formula & method & interface energy [J/m²] \\
\hline
tungsten disilicide on top of N-terminated diamond (100) & ML-DFT (r2SCAN) & 3.87 \\
copper diselenide on top of cadmium selenide (10-10) & ML-DFT (r2SCAN) & 0.41 \\